Estimated by a model fitted to DFT

surrogate DFT-HSE06 gives the (Mn_{Sn}–Cl_{i}) defect complex in alpha-stannous oxide a binding energy (positive if they attract) (Mn_Sn(-1) + Cl_i(+1) → Mn_Sn–Cl_i(0)) of 0.92 eV. ML-DFT-HSE06 predicts that Al on C's site next to interstitial H in 4H-SiC (space group P63mc) has a binding energy (positive if they attract) (Al_C(+1) + H_i(+1) → Al_C–H_i(+2)) of 0.66 eV. ML-predicted DFT-HSE06 predicts that the (K_{Ge}–Sb_{Si}) defect complex in zinc blende Si0.5Ge0.5 (ordered alloy) (remark: shallow levels aren't counted) has a transition level below conduction band (-1/-2) of 0.32 eV. ML-estimated DFT-HSE06 predicts that Hf on Ti's site next to Mg on Ti's site in rutile TiO2 (space group P42/mnm) has a binding energy (positive if they attract) (Hf_Ti(0) + Mg_Ti(-2) → Hf_Ti–Mg_Ti(-2)) of -0.05 eV. ML-DFT-HSE06 gives diffusion of interstitial Bi in gallia (space group C2/m) (β-phase, q=+3) a migration barrier of 1.26 eV. ML-DFT-HSE06 gives the (Fe_{In}–v_{O}) defect complex in bixbyite indium sesquioxide a binding energy (positive if they attract) (between neutral defects) of 1.43 eV. ML-DFT-HSE06 predicts that the (C_{O}–N_{i}) defect complex in theta-aluminium oxide (space group C2/m) (remark: shallow levels aren't counted) has a transition level above valence band (-1/-2) of 5.41 eV. ML-DFT-HSE06 gives the (Si_{Al}–Ta_{Al}) defect complex in aluminium nitride a binding energy (positive if they attract) (Si_Al(+1) + Ta_Al(0) → Si_Al–Ta_Al(+1)) of 0.21 eV. estimated DFT-HSE06 predicts that Ba on Zr's site next to Re on Zr's site in monoclinic ZrO2 (space group P21/c) (remark: shallow levels aren't counted) has a transition level above valence band (-2/-3) of 5.1 eV. ML-predicted DFT-HSE06 gives interstitial Co next to interstitial Ni in rutile SnO2 (space group P42/mnm) a binding energy (positive if they attract) (Co_i(+2) + Ni_i(+2) → Co_i–Ni_i(+4)) of -1.35 eV. ML-estimated DFT-HSE06 gives F on O's site next to Li on La's site in hexagonal La2O3 (space group P-3m1) a binding energy (positive if they attract) (F_O(+1) + Li_La(0) → F_O–Li_La(+1)) of 0.47 eV. surrogate DFT-HSE06 gives vacancy-assisted diffusion of substitutional Fe on Ge sites in germanium (q=+1) a migration barrier of 0.95 eV. surrogate DFT-HSE06 predicts that the (Ge_{Si}–Sr_{Si}) defect complex in β-trisilicon tetranitride has a binding energy (positive if they attract) (Fermi level at mid-gap) of -0.02 eV. estimated DFT-HSE06 predicts that the (La_{Ge}–Te_{O}) defect complex in alpha-quartz germanium oxide (remark: shallow levels aren't counted) has a transition level above valence band (+2/+1) of 1.61 eV. surrogate DFT-HSE06 gives Al on Ga's site next to Se on N's site in wurtzite GaN (space group P63mc) a binding energy (positive if they attract) (Fermi level at the valence band's top) of -0.09 eV. estimated DFT-HSE06 predicts that the (Ag_{Si}–N_{Si}) defect complex in elemental silicon has a binding energy (positive if they attract) (Fermi level at the valence band's top) of 1.44 eV. ML-predicted DFT-HSE06 predicts that the (Ca_{W}–P_{Se}) defect complex in 2H-tungsten(IV) selenide has a binding energy (positive if they attract) (Ca_W(-1) + P_Se(-1) → Ca_W–P_Se(-2)) of -0.13 eV. ML-estimated DFT-HSE06 predicts that Ta on Hf's site next to interstitial Fe in HfO2 (space group Pca21) has a binding energy (positive if they attract) (Ta_Hf(+1) + Fe_i(0) → Ta_Hf–Fe_i(+1)) of 0.31 eV. ML-estimated DFT-r2SCAN gives vacancy-assisted diffusion of substitutional Cl on O sites in zirconium orthosilicate (space group I41/amd) (zircon-type, q=-1) a migration barrier of 4.33 eV. estimated DFT-HSE06 gives the (Cu_{i}–Li_{i}) defect complex in magnesia a binding energy (positive if they attract) (Fermi level at the conduction band's bottom) of 0.94 eV. ML-estimated DFT-HSE06 predicts that the (Ta_{B}–H_{i}) defect complex in boron nitride (space group F-43m) has a binding energy (positive if they attract) (Ta_B(+1) + H_i(-1) → Ta_B–H_i(0)) of 2.7 eV. estimated DFT-HSE06 predicts that the (B_{Hf}–K_{i}) defect complex in ordered Hf0.5Zr0.5O2 (space group Pc) (ordered alloy) (remark: shallow levels aren't counted) has a transition level below conduction band (0/-2) of 0.56 eV. estimated DFT-HSE06 gives the (B_{Si}–Ga_{O}) defect complex in low quartz (silicon dioxide) a binding energy (positive if they attract) (between neutral defects) of 4.72 eV. ML-predicted DFT-HSE06 gives the (Fe_{Be}–C_{i}) defect complex in wurtzite beryllia (space group P63mc) a binding energy (positive if they attract) (Fe_Be(0) + C_i(-1) → Fe_Be–C_i(-1)) of 2.01 eV.